Estimates, from a fitted model

For each compound: ML-estimated volume per atom [Å³/atom]; ML-estimated bulk modulus B [GPa]; ML-estimated Debye temperature [kelvin]; ML-estimated enthalpy of formation [eV/atom]
PrCe6N9 15.96 131 370 -1.65
Cs4F6PtSr6 (space group Pbcn) 34.0 19.4 156 -2.28
Ni4SnAs2.91P0.09 14.72 129 314 -0.34
Ga1.6Co0.4O3 (space group R-3c) 9.85 222 581 -2.06
AgH8C3NI2 (space group P21/c) 14.24 11.4 169 -0.11
KNaTiO3 14.38 65 430 -2.69
K2VH2OBr5 24.5 14.9 157 -1.47
LaCoP3 17.51 120 449 -0.99
Ba2La4CuNiO10 14.70 115 350 -3.00
Mn3Sn3S9NO4 21.9 34.2 251 -0.85
Cu1.6Tl2.4Bi5PbS11 24.9 39.1 183 -0.36
Cr2NiO6F2 12.74 36.9 362 -1.77
Nd2Ti2S2O5 15.42 123 409 -3.18
LaHSO 16.92 52 285 -2.32
Ba3Nb6Ge4O26 14.21 84 423 -2.71
Cs3TlAu5 31.2 28.0 108 -0.31
Ba3GdGaS6 26.1 52 243 -2.12
CsLi2Gd4As0.15B4.85O15 (space group P2/c) 12.20 94 403 -3.11
CuH5V4N2OF2 8.61 97 518 -1.14
Cu1.85Sr1.1Zr0.2Ti0.8Se4.1 23.1 44.2 227 -1.15
In0.7Ga1.3O3 11.24 185 502 -2.14
AgH2Y3C2 15.27 93 396 -0.60
NdCoAg2 19.40 83 202 -0.11
Hg3Ir3O12S 13.46 112 234 -0.93
BiSbS4 (space group Ibca) 24.1 33.2 197 -0.27
YCdGe 22.1 76 301 -0.66
La12Na2Co2O21 (space group C2/c) 14.79 121 377 -3.29
Zr4Mn3SiN2 14.49 167 463 -0.98
Pr(InTe2)3 32.6 32.8 170 -0.75
AgSb2Se3Cl 26.1 26.8 158 -0.36
Eu0.998Mn0.002TaO4 12.57 170 401 -3.44
Li2SrV3O9 13.15 46.5 393 -2.62